Estimated by a model fitted to DFT

| formula | theory | remark | work of separation [J/m²] |
|---|---|---|---|
| Pm-3n Nb3Sn(100) on I4/mmm TiAl3(112) | surrogate r2SCAN+rVV10 | - | 3.38 |
| NiS(11-20) on hexagonal GaN(10-10) | surrogate r2SCAN+rVV10 | this method failed a lab check: work of separation | 1.03 |
| Rb2PtS2(001) on LiCoO2(10-14) | surrogate r2SCAN+rVV10 | - | 0.45 |
| LaRu2(111) on Mg(0001) | surrogate r2SCAN+rVV10 | - | 1.63 |
| Be(0001) on top of Li2O(111) | surrogate r2SCAN+rVV10 | this method failed a lab check: a work of adhesion's change between two substrates | 0.63 |
| TaGe2(10-10) on V3Sb(110) | surrogate r2SCAN+rVV10 | - | 5.29 |
| Ni3Si(111) on AuSn(0001) | surrogate r2SCAN+rVV10 | - | 2.71 |
| Hf5Ge3(10-10) on SiGe(110) | surrogate r2SCAN+rVV10 | this method failed a lab check: work of separation | 3.3 |
| P-6m2 MoC(11-20) on P-4m2 InGaP2(100) [zincblende (110)] | surrogate r2SCAN+rVV10 | this method failed a lab check: work of separation | 2.2 |
| P6/mmm YSi2(11-20) on R-3m RbYS2(0001) | surrogate r2SCAN+rVV10 | this method failed a lab check: work of separation | 0.3 |
| Fe4N(110) on Mg(0001) | surrogate r2SCAN+rVV10 | - | 1.96 |
| Pm-3m YPt3(110) on Pnma CaZrO3(100) | surrogate r2SCAN+rVV10 | this method failed a lab check: work of separation | 2.31 |
| Rh(111) on Gd2BiO2(101) | surrogate r2SCAN+rVV10 | - | 2.27 |
| SrHg(100) on tetragonal YSi2(103) | surrogate r2SCAN+rVV10 | - | 1.47 |
| Sr3As4(110) on BaSnO3(100) | surrogate r2SCAN+rVV10 | - | 1.53 |
| Fm-3m VH2(111) on F-43m ZnS(110) | surrogate r2SCAN+rVV10 | this method failed a lab check: work of separation | 0.69 |
| MnPt(001) on body-centered cubic W(110) | surrogate r2SCAN+rVV10 | - | 4.81 |
| Co2B(101) on Ho(0001) | surrogate r2SCAN+rVV10 | - | 4.08 |
| NbB(001) on K2PdCl6(111) | surrogate r2SCAN+rVV10 | this method failed a lab check: work of separation | 1.74 |
| Ce(001) on top of LaPO4(001) | surrogate r2SCAN+rVV10 | this method failed a lab check: a work of adhesion's change between two substrates | 1.19 |
| YNi2(100) on TaP(001) | surrogate r2SCAN+rVV10 | - | 3.96 |
| BaS3(100) on Ge(111) | surrogate r2SCAN+rVV10 | - | 1.19 |
| SrAs(10-10) on BaMg2Sb2(0001) | surrogate r2SCAN+rVV10 | - | 0.9 |
| WTe2(001) on HgPo(100) | surrogate r2SCAN+rVV10 | - | 0.33 |
| ScAl3(110) on TiTc(100) | surrogate r2SCAN+rVV10 | - | 4.24 |
| Ti3Al(0001) on Lu2WO6(100) | surrogate r2SCAN+rVV10 | this method failed a lab check: work of separation | 1.84 |
| Pd3Te2(010) on TbN(100) | surrogate r2SCAN+rVV10 | this method failed a lab check: work of separation | 1.68 |
| Rh(111) on top of MgAl2O4(001) | surrogate r2SCAN+rVV10 | this method failed a lab check: a work of adhesion's change between two substrates | 1.13 |
| Ni2In3(01-11) on MgSb2O6(100) | surrogate r2SCAN+rVV10 | this method failed a lab check: work of separation | 1.27 |
| Au(111) on CaAg(001) | surrogate r2SCAN+rVV10 | - | 2.39 |
| P4/nmm SmSF(001) on I-42m Cu2ZnGeSe4(001) | surrogate r2SCAN+rVV10 | - | 0.75 |
| Mo2B(001) on Ta(110) | surrogate r2SCAN+rVV10 | - | 5.7 |